Estimates for ideal, clean interfaces

- Ag(110) on a Te(10$\bar{1}$0) substrate: estimated r2SCAN+rVV10 (remark: this method failed a lab check: work of separation) ideal work of separation 1.11 J/m^2
- LiPd(10$\bar{1}$1) on a Ti(10$\bar{1}$1) substrate: estimated r2SCAN+rVV10 ideal work of separation 3.3 J/m^2
- Ga(010)/VSi$_2$(0001) stack: estimated r2SCAN+rVV10 (remark: this method has passed no lab check, and failed one on pairs that react) ideal work of separation 2.27 J/m^2
- Fm-3m PaAs(100) on P6/mmm YbSi2(11-20): estimated r2SCAN+rVV10 ideal work of separation 1.57 J/m^2